Machine-learning estimates, not calculations

Compound; Method; Interface separation energy [J/m^2]
P6/mmm YSi2(10-10) on P63/mmc Hf(10-10); estimated r2SCAN+rVV10; 3.33
TiO2(110) (P42/mnm) with a tetragonal InGaSb2(100) [zincblende (110)] overlayer; estimated r2SCAN+rVV10; 0.63
hexagonal Sr3GaN3(0001) with an enargite-type Cu3PSe4(010) overlayer; estimated r2SCAN+rVV10; 1.1
Fm-3m TbN(100) on R-3m CdCN2(01-12); estimated r2SCAN+rVV10; 1.01
R-3m KErS2(10-11) on P-3m1 Er2O2Se(01-11); estimated r2SCAN+rVV10; 0.62
tetragonal Sn(110) with a hexagonal V2AlC(0001) overlayer; estimated r2SCAN+rVV10; 3.12
scheelite-type HfGeO4(001) with an α-ZnAl2S4(110) overlayer; estimated r2SCAN+rVV10; 0.61
cubic RbCl(100) with a cubic RbCaF3(110) overlayer; estimated r2SCAN+rVV10; 0.35